Estimates, from a fitted model

# ML-estimated lattice thermal conductivity [W/(m K)]
CeCsSe3Zn is 1.19
GeSb2S4 is 0.95
GeBi3InTe7 (P-3m1) is 0.465
Al0.995Rh0.005As2 is 6.7
Ni4P4Ti3 is 8.1
OTl is 2.51
HfSnAs2 is 4.17
Tb3ErP5Pd8 is 1.87
Hg3O5Si is 1.64
In2Ga2SnSb5P3 is 2.41
Nb0.765Re0.085MnBi is 2.97
ZnCd2As2 is 0.82
Eu3Ge2O4 is 2.08
Gd3ZrSb5 (P63/mcm) is 1.78
EuNi1.911Pd0.039As2 is 3.61
CdBi2Te is 0.79